Compound & Space group & Case & Functional & Remark & Valence band maximum below the vacuum level [eV] \\
\hline
Ag4SiSe4 & I-4 & (110) surface & ML-r2SCAN+rVV10 & - & 5.60 \\
ordered ZnS$_{0.8}$Se$_{0.2}$ & I$\bar{4}$, No. 82 & (210) surface & ML-r2SCAN+rVV10 & - & 6.25 \\
Mg$_{2}$O$_{4}$Si & I$\bar{4}$2d, No. 122 & (110) surface & ML-DFT-r2SCAN & - & 7.37 \\
LiNbO$_{3}$ & R$\bar{3}$c, No. 167 & (01$\bar{1}$8) surface & ML-DFT-r2SCAN & - & 7.18 \\
Al$_{5}$Ba$_{4}$GaMoO$_{16}$ & I$\bar{4}$m2, No. 119 & (112) surface & ML-DFT-PBEsol & - & 4.69 \\
Ba$_{2}$CaO$_{6}$Te & Fm$\bar{3}$m, No. 225 & (100) surface & ML-r2SCAN+rVV10 & - & 4.51 \\
BeEr$_{2}$O$_{4}$ & I$\bar{4}$2d, No. 122 & (101) surface & ML-DFT-r2SCAN & 4f levels left out & 5.81 \\
O$_{7}$ReTlW & Cmc2$_{1}$, No. 36 & (010) surface & ML-r2SCAN+U+rVV10 & - & 7.21 \\
LiHCO$_{3}$ & P2/c, No. 13 & (11$\bar{1}$) surface & ML-DFT-r2SCAN & - & 7.07 \\
RaYAu3S4 & Pnma & (101) surface & ML-r2SCAN+rVV10 & - & 4.92 \\
K3In2AlTe6 & I4/mcm & (110) surface & ML-r2SCAN+rVV10 & - & 3.53 \\
Eu$_{2}$F$_{11}$Ga$_{3}$O$_{2}$ & C2/m, No. 12 & (100) surface & ML-r2SCAN+rVV10 & - & 8.17 \\
BiNd$_{3}$O$_{6}$ & R$\bar{3}$, No. 148 & (13$\bar{4}$1) surface & ML-DFT-r2SCAN & 4f levels left out & 3.97 \\
Si2H7C6O2 & P-1 & (-111) surface & ML-DFT-r2SCAN & - & 5.66 \\
Cu$_{2}$Nb$_{2}$O$_{7}$ & Fd$\bar{3}$m, No. 227 & (111) surface & ML-DFT-r2SCAN & - & 6.48 \\
Ca$_{8}$Cr$_{4}$O$_{24}$SeTe$_{3}$ & Pbcn, No. 60 & (001) surface & ML-DFT-r2SCAN & - & 4.33 \\
Ga$_{2}$MgP$_{4}$Sn & I$\bar{4}$2m, No. 121 & (102) surface & ML-DFT-r2SCAN & - & 5.51 \\
ordered ZnTe$_{0.8}$Se$_{0.2}$ & R3m, No. 160 & (11$\bar{2}$0) surface & ML-DFT-r2SCAN & - & 5.53 \\
Cs$_{2}$CuTe$_{2}$ & Ibam, No. 72 & (010) surface & ML-DFT-r2SCAN & - & 2.98 \\
NiS$_{2}$Sn & Pbca, No. 61 & (610) surface & ML-DFT-r2SCAN & - & 4.94 \\
LiNNb$_{2}$O$_{4}$ & Cmcm, No. 63 & (001) surface & ML-r2SCAN+rVV10 & - & 6.14 \\
Al$_{2}$N$_{3}$Sc & Imm2, No. 44 & (132) surface & ML-DFT-r2SCAN & - & 4.80 \\
Ba2ZnAs2 & Cmc21 & (100) surface & ML-DFT-r2SCAN & - & 3.30 \\
BaBr2·H2O & Pnma & (121) surface & ML-DFT-r2SCAN & - & 6.60 \\
AcIn$_{7}$K$_{8}$O$_{16}$ & P2/m, No. 10 & (14$\bar{1}$) surface & ML-DFT-r2SCAN & - & 3.95 \\
LiNpSbS4 & Imma & (103) surface & ML-r2SCAN+rVV10 & - & 5.25 \\
Br$_{8}$Mg$_{3}$Tl$_{2}$ & C2/m, No. 12 & (100) surface & ML-r2SCAN+rVV10 & - & 6.08 \\
C$_{14}$H$_{13}$N$_{5}$OZn & P$\bar{1}$, No. 2 & (011) surface & ML-r2SCAN+rVV10 & - & 5.62 \\
Ag$_{2}$InLaS$_{4}$ & Imma, No. 74 & (001) surface & ML-DFT-r2SCAN & - & 5.35 \\
As$_{7}$Ge$_{7}$P$_{24}$ & P$\bar{1}$, No. 2 & (011) surface & ML-r2SCAN+rVV10 & - & 5.22 \\
Ca3Zn2O5 & P21/m & (001) surface & ML-DFT-r2SCAN & - & 4.78 \\
O$_{13}$Tl$_{8}$W$_{3}$ & P2, No. 3 & (031) surface & ML-r2SCAN+rVV10 & - & 5.28 \\